Compound; Symmetry; Functional; Modulus of hydrostatic compression [GPa]
tetragonal Ga5CoGd; P4/mmm; ML-r2SCAN meta-GGA; 96
AgAsPtO4; I41/a; ML-r2SCAN meta-GGA; 85
orthorhombic IrNiLaSi5; Imm2; ML-r2SCAN meta-GGA; 135
monoclinic WPbO4; C2/c; ML-r2SCAN meta-GGA; 63